Values estimated by a neural network (not calculations).

Rb2PdH4 in P42/mnm
functional: ML-HSE06 hybrid DFT
estimated energy band gap: 4.40 eV

Cs2PbAs2O6 in C2/m
functional: ML-HSE06 hybrid DFT
estimated energy band gap: 4.16 eV